Machine-learning estimates, not calculations

Crystal, Theory, Remark, Result
Ce(111) bonded to Mo₂C(111) (ζ-Fe2N type), estimated r²SCAN+rVV10, "this method has passed no lab check, and failed one on pairs that react", interfacial cleavage energy 3.62 J/m^2
tetragonal CsAuCl₃(001) on cubic BN(100), estimated r²SCAN+rVV10, -, work of separation (WoS) 0.32 J/m^2